Properties predicted by machine learning for materials that may not exist (not calculations).

ML-r2SCAN+rVV10 predicts that Se8H20Cu4N2O18As4 in P-1, #2 has a minimum phonon thermal conductivity of 0.821 W m⁻¹ K⁻¹.

ML-r2SCAN gives Tb5As3 in Pnma, #62 (remark: probably metallic, and in good metals electrons carry most of the heat) a minimum phonon thermal conductivity of 0.555 W m⁻¹ K⁻¹.

ML-r2SCAN+rVV10 predicts that AlCa2LiTe4 in I-42m, #121 has a minimum phonon thermal conductivity of 0.375 W m⁻¹ K⁻¹.

ML-r2SCAN predicts that AuPdNiTi in I-4m2, #119 (remark: probably metallic, and in good metals electrons carry most of the heat) has a minimum phonon thermal conductivity of 0.95 W m⁻¹ K⁻¹.

ML-r2SCAN predicts that WTaB4 in P6/mmm, #191 (remark: probably metallic, and in good metals electrons carry most of the heat) has a minimum phonon thermal conductivity of 1.93 W m⁻¹ K⁻¹.

ML-r2SCAN gives LaMnPtGe2 in I-4m2 (remark: probably metallic, and in good metals electrons carry most of the heat) a minimum phonon thermal conductivity of 0.714 W m⁻¹ K⁻¹.

ML-r2SCAN predicts that Pt9MnTa2 in P4/mmm, #123 (remark: probably metallic, and in good metals electrons carry most of the heat) has a minimum phonon thermal conductivity of 0.84 W m⁻¹ K⁻¹.

ML-r2SCAN predicts that AlSrLiN2 in C2/m, #12 has a minimum phonon thermal conductivity of 1.60 W m⁻¹ K⁻¹.